Estimates, from a fitted model

# ML-estimated Young modulus [gigapascals]; ML-estimated bulk modulus [GPa]; ML-estimated Debye temperature θ_D [K]; ML-estimated highest phonon frequency [cm-1]; ML-estimated average volume per atom [Å³]
Ti0.06Nb0.94C: 478 297 788 620 11.07
MgTaTi: 122 95 303 310 18.98
Y0.22Ho2.78TaS7: 102 81 292 410 20.3
Ti0.7V0.3C: 476 254 904 700 9.98
Ga2Si: 95 68 339 320 19.26
Li8N2Te0.98Se0.02: 89 47.2 491 640 12.33
LaNi0.75Fe3.25Sb12: 133 88 293 250 22.6
C4HfOTi4: 413 234 705 730 10.83
Zn0.55Ta0.44Nb0.01C0.94O0.06: 264 193 447 870 11.40
Ho2Te17: 39.9 28.0 154 170 32.3
AsNbTi: 220 156 400 320 16.37
CdNi2Sb2Ti: 121 99 299 260 18.49
SrTa: 41.0 31.9 157 180 32.9
C9HfMn8Ti2: 332 223 654 780 9.78
NbCr2AsO8: 209 132 578 920 11.24
DyO9Rb3W2: 63 49.9 258 960 17.84
Cu0.45Ni0.55 (Fm-3m): 181 163 406 290 11.26
AlHf4N3: 296 219 420 550 13.53
Nd4O23Se3Tl2Zr4: 103 92 344 860 15.00
Ni1.012Si1.1Al0.9: 186 147 533 370 13.71
SbHSeO (P4/nmm): 31.4 25.0 188 1900 18.05
C4Fe2Mo: 369 270 715 910 8.96
As3C2Hf2Nd3: 159 112 317 530 20.4
HfMn3Sn4: 124 80 292 230 18.68
GaSi3Ta4: 286 204 400 470 15.38
GeMo5P2: 298 244 437 440 14.44
Er2CdSi2: 151 90 332 340 20.8
BaHf0.15Sn0.85O3: 240 166 501 740 14.00
Co2Ga3Sr: 114 78 320 270 17.78
Ba2AuNbO6: 138 124 321 780 14.45
Ta0.07Ti0.93C (Fm-3m): 466 248 868 650 10.59
H6HgIn8S14: 39.5 34.2 209 1500 20.6